Calculated results with some random noise added

silicon, Sb-on-Si substitution immediately neighbouring Ga substituting for Si by approximate HSE06 -> complex binding energy with E_F at mid-gap 0.61 eV
α-Al2O3, Si occupying one Al site with the V_Al defect as its nearest neighbour by approximate HSE06 (remark: Si_Al–v_Al can rearrange into a lower defect; v_Al can rearrange into a lower defect) -> pair binding energy for a Fermi level at mid-gap 1.49 eV
β-Ga2O3, nearest-neighbour pair of Fe at a site normally held by Ga and F at a site normally held by O by approximate HSE06 -> binding energy for E_F pinned at mid-gap -0.16 eV
monoclinic HfO2, Ti in place of one Hf atom next to Zr in place of one Hf atom by approximate HSE06 -> transition level below conduction band (0/-1) 1.68 eV
α-quartz SiO2, Hf_Si substitutional defect in the first coordination shell of one P atom in place of a host Si atom by approximate HSE06 -> binding energy of the neutral pair 0.37 eV
monoclinic ZrO2, substitutional tantalum on the zirconium sublattice paired with a vacant oxygen site by approximate HSE06 -> energy of the 0/-1 transition above the valence band top 4.69 eV
4H-SiC [P63mc], P on C's site next to vanadium (V, which isn't a vacancy) on Si's site by approximate HSE06 -> pairing energy (P(C)• + vanadium(Si)′ → (P(C)–vanadium(Si))×, energy released on pairing) 0.96 eV
HfZrO4 [Pc], C occupying one O site with a single Si atom replacing Hf as its nearest neighbour, an ordered alloy by approximate HSE06 -> thermodynamic +1/-2 level above the valence band 3.48 eV
wurtzite GaN, F at an interstitial site adjacent to the Ga monovacancy by approximate HSE06 (remark: v_Ga–F_i(0) can rearrange into a lower defect; v_Ga–F_i can rearrange into a lower defect) -> ε(+1/0) above the valence band maximum 0.95 eV
hexagonal BN, 1NN complex of one Si atom in place of a host B atom with one Mg atom in place of a host B atom by approximate HSE06 (remark: the host may rearrange around Mg_B–Si_B(-1)) -> association energy for Mg_B(-1) + Si_B(0) → Mg_B–Si_B(-1) 1.19 eV